Values estimated by a neural network for known or invented materials.

Task: estimate the ML-r2SCAN+rVV10 result for Nb₃Al₂C(100) deposited on CaMg₂Bi₂(0001) (remark: this method failed a lab check).
Answer: work of separation (WoS) 1.94 J m-2

Q: What does ML-DFT-HSE06 give for FrK₄I₅ (space group Immm, #71)?
A: The ε_inf is 2.78.

Q: What does ML-HSE06 on a learned potential's paths give for Ga diffusion via vacancies in MnFeGaO₄ (space group Imma, #74) (ion charge: 2, path: the easiest)?
A: The activation energy for migration is 0.86 eV.

Q: What does ML-DFT-r2SCAN give for the (010) surface of Th3In2C4 (space group Cmmm)?
A: The workfunction is 3.90 eV.

Task: estimate the ML-DFT-r2SCAN result for Y₁₂Si₅S₂₈ (space group P3, #143).
Answer: bulk modulus B0 70 GPa

Q: What does ML-r2SCAN+rVV10 give for Rb₇Li₆Sn₄Bi₂Sb₅ (space group P2/m, #10)?
A: The formation energy from the elements is -0.56 eV per atom.

Q: What does ML-r2SCAN, from the Fermi surface give for Hf₂FeAl₃ (space group R3̄m, #166)?
A: The average plasma frequency ωp is 3.24 eV.

Q: What does ML-DFT-r2SCAN give for Sr₃MgRu (space group Cmcm, #63)?
A: The estimated energy band gap is 0.00 eV.

Q: What does ML-r2SCAN+rVV10 give for K₂PtCl₄(111) deposited on TlF(100) (remark: this method failed a lab check)?
A: The work of separation (WoS) is 0.25 J m-2.

Task: estimate the ML-r2SCAN+rVV10 result for La₀.₅₁Si₀.₄₉OxNy glass (N/(N+O) = 0.36) (remark: a learned potential made the glass).
Answer: mass density 4.96 g/cm3

Task: estimate the ML-DFT-HSE06 result for KInAl₂I₄ (space group P2/m, #10).
Answer: estimated energy band gap 1.49 eV

Task: estimate the ML-DFT-r2SCAN result for Ru3B4 (space group P63/mmc).
Answer: shear modulus μ 188 GPa

Q: What does ML-DFT-r2SCAN give for a (321)-oriented Y₂Pt₃Mg₅ surface (space group Ibam, #72)?
A: The workfunction is 3.52 eV.

Task: estimate the ML-r2SCAN+rVV10 result for P-42m AgIn5Se8(001) on F-43m SiC(110) (remark: this method failed a lab check).
Answer: work of separation (WoS) 0.86 J m-2

Q: What does ML-r2SCAN, quasi-harmonic to first order give for Zr₅ZnBi₃ (space group P6₃/mcm, #193)?
A: The mean linear thermal expansion coefficient at room temperature from r2SCAN is 10.2 ×10⁻⁶ K⁻¹.

Task: estimate the ML model of a learned potential result for Se₅₉Sb₂₄Te₁₇ glass.
Answer: mass density 5.19 g/cm3

Task: estimate the ML-DFT-PBEsol result for Nb5Bi3 (space group I4/mcm).
Answer: shear modulus μ 53 GPa

Task: estimate the ML-r2SCANh result for CaBeSi₂Sb₂As₂ (space group I4̄, #82).
Answer: static dielectric constant 17.4

Q: What does ML-DFT-r2SCAN give for the (131) surface of Sc6GaS4 (space group Cmcm)?
A: The E_surf is 1.04 J m-2.

Q: What does ML-r2SCAN+rVV10 with HSE06 band edges give for an Au_{Ge} center in GeSiS₃ (space group P2₁/c, #14) (remark: further charges may be stable)?
A: The (+/0) CTL above the VBM is 0.60 eV.

Q: What does ML-DFT-r2SCAN give for the (010) surface of La4MgGa2Cu3Sn7 (space group Pmma)?
A: The E_surf is 0.88 J m-2.

Q: What does ML-DFT-r2SCAN give for glassy Co₅₂Ni₂₆Fe₂₂ (remark: a learned potential made the glass)?
A: The mass density is 8.60 g/cm3.

Q: What does ML-r2SCAN+rVV10 give for Ga₅₅Co₁₉H₁₄C₁₂ glass (ρ = 2.202 g/cm³) (remark: a learned potential made the glass)?
A: The ΔE_form is 0.16 eV per atom.

Task: estimate the ML-HSE06+SOC result for Al0.0625Ga0.9375P0.625Sb0.375/Al0.0625Ga0.9375As0.625Sb0.375 on InP(001) (remark: this method failed a lab check).
Answer: conduction band offset ΔEc (positive if lower in the first layer) -0.21 eV